Estimated by a model fitted to DFT

At the ML-predicted HSE06 level, Re on In's site next to Re on Zn's site in crystalline InGaZnO4, with Ga and Zn ordered in rows shows a defect-pair binding energy for Re_In(+4) + Re_Zn(+3) → Re_In–Re_Zn(+7) of -2.55 eV.
At the ML-HSE06 level, the +1 state of K interstitial in zinc-blende InP shows a migration barrier of 1.2 eV.
At the ML-estimated HSE06 level, the nearest-neighbour configuration of the Zr vacancy and a vacant Zr site in HfZrO4 (space group Pc) (an ordered alloy) shows a binding energy, neutral complex from neutral partners of 1.46 eV.
At the ML-estimated HSE06 level, the Ca_Ga-Sr_Ga pair in β-Ga2O3 shows a binding energy (positive if they attract) (Fermi level at mid-gap) of -0.37 eV.
At the estimated HSE06 level, an extra Co atom between lattice sites in the first coordination shell of an extra Cr atom between lattice sites in Cu2O (space group Pn-3m) (remark: shallow levels aren't counted) shows a E_C − ε(+1/0) of 0.5 eV.
At the ML-HSE06 level, a V_Si vacancy beside a Si_C substitution in 4H-SiC (remark: shallow levels aren't counted) shows a transition level above valence band (+1/0) of 0.86 eV.
At the ML-predicted HSE06 level, interstitial La atoms carrying total charge +3 in BAs (space group F-43m) (zinc-blende) shows a migration energy of 2.38 eV.
At the ML-estimated HSE06 level, substitutional Mo on the In site next to Ta on the In sublattice in c-In2O3 shows a binding energy of the neutral pair of -0.57 eV.
According to ML-HSE06, a nearest-neighbor pair of tantalum substituting for hafnium and phosphorus in place of one hafnium atom in monoclinic HfO2 has a pair binding energy for a Fermi level at the host's own trapped hole's level of 0.19 eV.
According to surrogate HSE06, substitutional Cu on the Ga sublattice beside Al in place of one Ga atom in α-GaN (remark: shallow levels aren't counted) has a depth of the -1/-2 level below the CBM of 1.45 eV.
At the ML-estimated HSE06 level, Fe replacing a Si atom next to a Cu interstitial in alpha-quartz SiO2 (remark: shallow levels aren't counted) shows a ε(0/-2) − E_V of 6.74 eV.
According to surrogate HSE06, C on O's site next to a vacancy of Ti in rutile TiO2 has a binding energy (positive if they attract) (C_O(+6) + v_Ti(0) → C_O–v_Ti(+6)) of 1.96 eV.
At the ML-predicted r2SCAN level, Zn_int [+2] in diamond shows a migration barrier of 1.23 eV.
According to ML-predicted HSE06, a nearest-neighbor pair of Si at an O site and Nb in place of one Al atom in θ-Al2O3 (remark: shallow levels aren't counted) has a transition level below conduction band (-1/-2) of 1.01 eV.
At the surrogate r2SCAN level, the Sr_Cu-V_Cu pair in Cu (fcc) shows a migration barrier of 1.17 eV.
At the estimated HSE06 level, a single N atom replacing O in the first coordination shell of the F_i defect in wurtzite ZnO (space group P63mc) shows a binding energy of the complex formed via N_O(+3) + F_i(-1) → N_O–F_i(+2) of 2.26 eV.
At the surrogate HSE06 level, the Pt_Si-Cl_i complex in silicon shows a binding energy when E_F lies at mid-gap of 0.96 eV.
At the estimated HSE06 level, Ga in place of one Zr atom next to In replacing a Zr atom in monoclinic ZrO2 (space group P21/c) shows a complex binding energy, Ga_Zr(0) + In_Zr(0) → Ga_Zr–In_Zr(0) of 1.36 eV.
According to surrogate HSE06, the first-neighbour pair formed by a vacancy on the Ge sublattice and K occupying one Ge site in quartz-type GeO2 has a Fermi-level-dependent binding energy at mid-gap of 3.92 eV.
According to estimated HSE06, a W_Ge substitution next to the Ge vacancy in diamond-cubic Ge (space group Fd-3m) has a binding energy associated with W_Ge(0) + v_Ge(-2) → W_Ge–v_Ge(-2) of 2.41 eV.
At the ML-estimated r2SCAN level, Sn interstitial [+1] in Si3N4 (β-phase) shows a migration barrier of 0.26 eV.
According to ML-estimated HSE06, a single As vacancy immediately neighbouring Cr at an interstitial site in zinc-blende GaAs (remark: shallow levels aren't counted) has a 0/-1 level, VBM-referenced of 1.06 eV.
According to ML-predicted HSE06, Se replacing an O atom next to a vacancy on the La site in hexagonal La2O3 (space group P-3m1) has a binding energy of the +1 complex of 4.13 eV.
According to estimated HSE06, Ge migration by the interstitial mechanism in GaSb (space group F-43m) (zinc-blende, charge +2) has a migration barrier of 1.21 eV.
At the ML-estimated HSE06 level, C at a site normally held by Ca with one Cu atom in an interstitial position as its nearest neighbour in CaF2 (space group Fm-3m) (remark: shallow levels aren't counted) shows a transition level for -1/-2 relative to the VBM of 7.34 eV.
At the ML-predicted HSE06 level, the first-neighbour pair formed by one Sn atom in place of a host Y atom and Si on the O sublattice in cubic Y2O3 shows a binding energy with pair and constituents neutral of 3.05 eV.
According to ML-HSE06, the Mn_i defect and Al on the Zn sublattice on neighbouring sites in zinc-blende ZnSe (space group F-43m) has a pair binding energy at total charge +3 of -0.73 eV.
At the ML-predicted HSE06 level, a Ge_Al substitution next to a Ge_Al substitution in zinc-blende AlAs (space group F-43m) shows a binding energy (positive if they attract) (Ge_Al(+1) + Ge_Al(+1) + e⁻ → Ge_Al–Ge_Al(+1)) of -0.26 eV.
According to ML-estimated r2SCAN, interstitial Sc atoms in charge state +1 in BeO (space group P63mc) (wurtzite) has a hopping barrier for long-range diffusion of 1.09 eV.
At the estimated r2SCAN level, interstitial N diffusion in YF3 (space group Pnma) (orthorhombic, charge +3) shows a long-range migration barrier of 1.01 eV.
At the ML-estimated HSE06 level, a vacancy left by a missing Mg atom paired with the Ge-on-Mg substitution at nearest-neighbour distance in MgO (space group Fm-3m) (remark: shallow levels aren't counted) shows a ε(+1/0) measured down from the conduction band edge of 6.09 eV.
At the estimated HSE06 level, Se on N's site next to a vacancy of B in hexagonal BN shows a binding energy of the pair in charge state -2 of 5.95 eV.